Machine-learned estimates follow: all values approximate what the named method would give, and none is a calculation or measurement. Some random noise has been added.

The ML-predicted HSE06 data give the binding energy (separated minus paired, all defects neutral) for Si substituting for Zr and the Ta_i defect on neighbouring sites in ZrO2 (P21/c) as 3.05 eV.
Next is a single C interstitial adjacent to a single P atom replacing B in cubic BN, where ML-predicted HSE06 puts the defect binding energy (pair and separate parts all uncharged, positive means bound) at 2.6 eV.
As for a defect pair in monolayer MoS2 with one In atom in place of a host Mo atom next to the Ru adatom, the pair dissociation energy (energy needed to split the neutral pair into isolated neutral defects) with ML-predicted HSE06 comes out at 3.3 eV.
For the first-neighbour pair formed by the Si_O substitutional defect and Sc at a site normally held by Hf in HfZrO4, the defect-pair binding energy (all species neutral, positive for attraction) at the ML-predicted HSE06 level of theory is 1.65 eV.
Going by ML-predicted HSE06, the pair binding energy for the vanadium interstitial as a nearest neighbour of Ca at a site normally held by Be in wurtzite BeO (remark: all defects neutral) should be 0.90 eV.
Using ML-predicted HSE06, we find that the binding energy (energy released when two neutral defects form a neutral pair) for the product of the Co interstitial falling into the O vacancy in ZnO (P63mc) is about 1.2 eV.
The predicted pair stabilization energy (energy saved by combining two neutral defects into a neutral complex) for C at a site normally held by P adjacent to Ni substituting for In in zinc-blende InP, using ML-predicted HSE06, is -0.19 eV.
According to ML-predicted HSE06, the neutral complex binding energy for the nearest-neighbour pair of the Te-on-O substitution and one Te atom in place of a host O atom in monoclinic ZrO2 equals 1.2 eV.
Density functional theory with ML-predicted HSE06 puts the pair binding strength (energy by which the neutral pair lies below its separate neutral constituents) for the 1NN complex of the Na_B substitutional defect with Mn at a site normally held by B in cubic BN at 0.7 eV.
The ML-predicted HSE06 data give the binding energy (drop in energy from two distant neutral defects to one neutral pair) for one Au atom in an interstitial position and Si on the S sublattice on neighbouring sites in bulk 2H-MoS2 as 1.2 eV.
This section concerns SnO containing Cu at a site normally held by Sn and Fe on the Sn sublattice as nearest neighbours, whose defect-pair binding energy (all species neutral, positive for attraction) in ML-predicted HSE06 is 0.47 eV.
